Machine-learning estimates, not calculations

germanium, Cr_int in the +2 charge state
functional: ML-HSE06
energy barrier for diffusion (excluding formation): 0.62 eV

wurtzite GaN, O at a N site paired with interstitial Ga
functional: ML-HSE06
binding energy (positive if they attract) (Fermi level at the conduction band's bottom): 0.82 eV